Estimates, from a fitted model

Columns: ML-estimated volume per atom [Å³]; ML-estimated Debye temperature [K]; ML-estimated rigidity [gigapascals]; ML-estimated heat of formation [eV/atom]
Eu4Si2Se3O7 is 15.77, 320, 46.0, -2.91
Nb2CCo3 is 12.03, 460, 106, -0.30
Ce₅Si₄ is 25.9, 250, 32.2, -0.76
AlBr₆I₃ is 37.3, 100, 4.25, -0.60
Ga₄₅Ti₇ (C2/m) is 17.05, 300, 41.3, -0.24
Li₀.₉₅Cu₀.₀₅Pd₂Pb is 16.24, 190, 25.8, -0.46
HPb3BrO3 is 20.2, 150, 11.7, -1.15
Bi₂CdCl₁₂Cs₄ is 32.7, 160, 9.2, -1.67
Sn4H26Cl12O15 is 13.49, 240, 8.0, -1.10
Cr0.3Ti0.41V2.24P0.05O5 is 10.57, 570, 72, -2.67
As₃CCl₁₃N₂ is 26.2, 160, 4.69, -0.43
AgCaF₂O₃V is 13.05, 320, 25.7, -2.57
Li₂S₅ is 19.74, 290, 11.4, -0.64
I₆S₂Sn₅ is 34.1, 130, 10.0, -0.49
Ca₅Ge₂Zr₁.₈₄Hf₀.₁₆S₁₃ (P2₁/c) is 22.2, 320, 26.6, -1.71
Nd2Nb2S9 is 21.6, 290, 31.2, -1.55
AgLaSe₃Sr (Pnma) is 26.9, 220, 25.0, -1.76
B₃Bi₂HS₈ is 19.60, 230, 15.0, -0.42
BaFeGe4N5O3 is 14.06, 430, 53, -0.99
F₂OsS₃Sr₂ is 19.22, 270, 30.1, -2.22
B₂S₅SrZn is 20.1, 290, 19.6, -1.07
LiSmSb2 is 24.3, 240, 29.8, -0.95
Cs₂LiSe₄Ta is 34.5, 120, 6.2, -1.29
Sr2Sc2Fe4S11 is 20.1, 310, 28.3, -1.39